{"formula": "hexagonal CuEr3SiS7", "sg": "P63, #173", "xc": "ML-HSE06", "remark": "4f levels left out", "estimated band gap [eV]": 2.8}
{"formula": "Al2SiO5(101) (andalusite type) covered by Cu(111)", "xc": "ML-r2SCAN+rVV10 with HSE06 band edges", "electron barrier [eV]": 2.9}